# Output of a DFT surrogate for known or invented materials (not simulated directly)

ML-r²SCAN+rVV10 run on CaYAgTe2O in Cmcm finished: G = 27.9 GPa
ML-r²SCAN+rVV10 run on BeCO₃ in P6₃/m, #176 finished: G = 32.8 GPa